Estimated by a model fitted to DFT

m-O₂Zr, Se-vacancy pair (Se_O–V_Zr) / estimated HSE06 (remark: shallow levels aren't counted) / transition level (0/-2) above Ev: 2.3 eV
Si [Fd-3m], Mn migration by the interstitial mechanism, diamond-cubic, charge +2 / ML-predicted HSE06 / migration barrier: 0.84 eV